Properties predicted by machine learning for materials that may not exist (not first-principles results).

With ML-rev-vdW-DF2, we obtain for Ni2BiP in P1 a predicted electronic band gap of 0.00 eV. Calculations on 2L-LuAgP2Se6 with ML-r2SCAN+rVV10 (remark: this method failed a lab check) yield a work of separation of 0.256 J m-2. Calculations on Si(111) covered by YCu2, with interfacial In with ML-r2SCAN yield an energy per unit interface area of -0.15 J m-2. With ML-r2SCAN+rVV10, we obtain for the (010) face of BiSb15Br48 in Cm a surface energy σ of 0.17 J m-2. With ML-r2SCAN+rVV10, we obtain for the Bi2Se3 monolayer/Bi(01-12) interface an unrelaxed interfacial cleavage energy of 0.35 J m-2. Calculations on Ta9Co15Ni20B27 in C2 with ML-r2SCAN yield a shear modulus of 147 GPa. Calculations on a neutral Pb vacancy (V_Pb) in La5Ni2Au3Pb5 in Imm2 (Pb-rich) with ML-r2SCAN yield a defect formation energy of 2.04 eV. With ML-r2SCAN+D3, we obtain for Ga7Ge11As38Te8S36 glass (remark: a learned potential made the glass) a predicted band gap excluding tail states of 1.54 eV. With ML-r2SCAN+rVV10, we obtain for the BiOBr monolayer/Cd(0001) interface an unrelaxed interfacial cleavage energy of 0.33 J m-2. Calculations on Fe2CoNi in Pmmm with ML-r2SCAN yield a shear modulus of 80 GPa. Calculations on the Ca0.5Pb0.5HfO3–KTaO3 heterointerface, strained to SrHf0.75Sn0.25O3 (001) with an ML model of a dielectric-dependent hybrid + SOC (remark: this method failed a lab check) yield a valence band offset Ev(Ca0.5Pb0.5HfO3) − Ev(KTaO3) of 0.85 eV. With ML-r2SCAN+rVV10 with HSE06 band edges, we obtain for WC(10-10)/TeO2(101) (remark: this method failed a lab check) an n-type barrier height of 2.22 eV. With ML-r2SCAN, we obtain for the (151) face of Ir2Co in Cmcm a surface energy σ of 2.52 J m-2. With ML-r2SCAN, we obtain for Nd2Bi17 in R-3m a bulk resistivity at room temperature of 128 micro-ohm cm. Calculations on crystalline Ag3La on top of amorphous Al2O3 with ML-r2SCAN (remark: a learned potential made the glass; this method failed a lab check) yield a metal gate effective work function of 3.55 eV. With ML-r2SCAN, we obtain for the (10-11) face of Al5FeAu3 in R-3c a work function of 4.38 eV. With ML-r2SCAN with HSE06's shift, we obtain for 47.1Y2O3·45.2Al2O3·7.7HfO2 glass (remark: a learned potential made the glass; this method failed a lab check) a predicted optical band gap (Tauc) of 5.66 eV. With ML-DD-RSH-CAM, we obtain for Sb replacing Te (Sb_Te) in Ra2OTe in P4/nmm (remark: further charges may be stable) a donor level (0/+1) above Ev of 1.01 eV. Calculations on Mg8Cd7Sn16GeP32 in P-4 with ML-HSEsol yield a predicted electronic band gap of 0.58 eV. Calculations on a PtSi(101)/SiTe2(01-11) junction with ML-r2SCAN+rVV10 (remark: this method failed a lab check) yield a work of separation of 1.37 J m-2. With ML-RPBE, we obtain for the (10-1) surface of Sc7Te10 in P-1 an OH adsorption energy (RPBE) of -0.83 eV. With ML-r2SCAN, we obtain for SrCeZnGaCuNi2 in I-4m2 a formation energy of -0.30 eV/atom. With ML-r2SCAN, we obtain for KUAlS4 in P2_1/m an effective hole mass of 4.9 mₑ. Calculations on Cs3Ag3Bi2 in C2/m with ML-r2SCAN+rVV10 yield an effective hole mass of 1.18 mₑ.